Surrogate-model predictions

{"formula": "P63/mmc Mg(0001)/Pnma PtSi(101) interface", "xc": "ML-predicted r2SCAN+rVV10", "W_sep [J/m2]": 2.5}
{"formula": "P6422 TaSi2(0001)/Fm-3m NaH(100) interface", "xc": "ML-predicted r2SCAN+rVV10", "remark": "this method failed a lab check: work of separation", "W_sep [J/m2]": 1.3}